Estimates, from a fitted model

# ML-estimated highest optical phonon frequency [cm⁻¹]; ML-estimated volume per atom [Å³]
TlF2.8H0.2 (Pnma, #62) is 1031, 14.63
In0.8Te0.99Pb0.2 is 134, 31.7
Al0.71In0.29P (P6_3mc, #186) is 452, 21.8
Ca2 Cd1 O6 W1 is 809, 12.70
P21/c BaNa(SiO4)2 is 1100, 14.50
RbCr(SiSe3)2 is 526, 26.3
Rb2Sm2Ge3O10 is 854, 15.69
RbCdSiO3F is 1001, 15.26
Rb2NiC2O6 is 1464, 14.54
Zn2As1.95P0.05O7 is 1011, 12.25
Cs2 Hg1 S2 is 340, 37.2
C4 Cd6 Mn1 is 801, 16.09
Fe1 Li2 O8 W2 is 891, 10.67
Eu2 In1 O6 Ta1 is 734, 13.42
O2 Sb1 Tm2 (I4/mmm, #139) is 541, 18.85
Na0.75K2.25PO4 is 1066, 15.09